ML-r2SCAN+rVV10 with HSE06 band edges predicts that F on S's site in ZrS2 [P-3m1] (remark: further charges may be stable) has a (1+/0) donor level above the valence band of 1.7 eV.

ML-HSE gives La vacancy in La2TeO6 [P212121] (remark: further charges may be stable) a (1+/0) donor level above the valence band of 1.4 eV.